Rough figures, taken from calculations and perturbed at random

1. monoclinic ZrO2 [P21/c], 1NN complex of Y occupying one Zr site with an empty O lattice site: approximate HSE06 fixed-charge binding energy for Y_Zr(-1) + v_O(+1) → Y_Zr–v_O(0) -0.25 eV